## (100)-oriented FeGeS surface (P2₁/c)
ML-r²SCAN+rVV10 results
IP: 5.1 eV

## (101)-oriented AuBiSc₂Rb₂O₇ surface (Pm)
ML-DFT (r2SCAN) results
IP: 4.2 eV

## CsKInGaSn4 (P21), (101) surface
ML-DFT (r2SCAN) results
IP: 3.1 eV

## BeTaBO5 (P4/nmm), (001) surface
ML-DFT (r2SCAN) results
IP: 7.3 eV

## (100)-oriented PbSn₃CaSrBr₁₂ surface (Pbcm)
ML-r²SCAN+rVV10 results
IP: 6.6 eV

## (001)-oriented TiLi₂CaO₄ surface (P2/c)
ML-DFT (r2SCAN) results
IP: 4.7 eV

## (001)-oriented UPaLiO₆ surface (C2/m)
ML-DFT (r2SCAN) results
IP: 6.6 eV

## AgHgPS4 (Pc), (010) surface
ML-DFT (r2SCAN) results
IP: 6.1 eV

## Ag2TaSbO6 (R-3), (3-2-12) surface
ML-DFT (r2SCAN) results
IP: 5.8 eV

## (102̄)-oriented RuAsP surface (P2₁/c)
ML-DFT (r2SCAN) results
IP: 5.1 eV

## (113̄)-oriented TaPdMnO₆ surface (Pc)
ML-DFT (r2SCAN) results
IP: 6.7 eV

## Cd5Ge3O11 (P-1), (01-1) surface
ML-DFT (r2SCAN) results
IP: 6.8 eV

## (010)-oriented GaSi₂C₂N surface (Cmc2₁)
ML-DFT (r2SCAN) results
IP: 5.6 eV

## (112̄)-oriented Ca₃Ge₂N₄ surface (P2₁/c)
ML-DFT (r2SCAN) results
IP: 3.8 eV

## (0001)-oriented BaSr₂Sb₂O₈ surface (R3̄m)
ML-DFT (r2SCAN) results
IP: 4.9 eV

## (010)-oriented Bi₃AcO₆ surface (Pc)
ML-DFT (r2SCAN) results
IP: 5.0 eV

## La2W3O12 (Ia-3d), (211) surface
ML-r²SCAN+rVV10 results
IP: 7.4 eV

## (011̄5)-oriented GaZnON surface (R3m)
ML-DFT (r2SCAN) results
IP: 5.6 eV

## CsVCu4Pt2O8 (I4/mcm), (310) surface
ML-DFT (r2SCAN) results
IP: 4.4 eV

## (101̄0)-oriented KCdN₃O₆ surface (R3)
ML-DFT (r2SCAN) results
IP: 5.7 eV

## (110)-oriented Y₄MgO₇ surface (Pmn2₁)
ML-r²SCAN+rVV10 results
IP: 5.4 eV

## (001)-oriented GaNdSrGeO₆ surface (P1̄)
ML-DFT (r2SCAN) results
remark: 4f levels left out
IP: 5.5 eV

## (0001)-oriented RbScS₂O₈ surface (P3̄m1)
ML-r²SCAN+rVV10 results
IP: 5.9 eV

## (100)-oriented SeO₂ surface (Fdd2)
ML-DFT (r2SCAN) results
IP: 7.8 eV

## (131)-oriented Y₂LaCs₃Se₆ surface (C2/m)
ML-DFT (r2SCAN) results
IP: 4.5 eV

## (011)-oriented AlNdSr₂GeO₇ surface (P1)
ML-r²SCAN+rVV10 results
remark: 4f levels left out
IP: 5.1 eV

## (011̄2)-oriented ScAgSeS surface (R3m)
ML-DFT (r2SCAN) results
IP: 5.8 eV

## BiSb3Se3O3 (P21), (001) surface
ML-r²SCAN+rVV10 results
IP: 5.5 eV

## (0001)-oriented IrAgS₂ surface (R3̄m)
ML-r²SCAN+D4 results
IP: 4.4 eV

## (0001)-oriented Bi₆P₄Se₁₅ surface (P3̄)
ML-r²SCAN+rVV10 results
IP: 5.8 eV

## (110)-oriented ZnCa₃Se₄ surface (P4/mmm)
ML-r²SCAN+rVV10 results
IP: 4.9 eV

## (103)-oriented AlI₃Cl₆ surface (Pmmm)
ML-DFT (r2SCAN) results
IP: 6.8 eV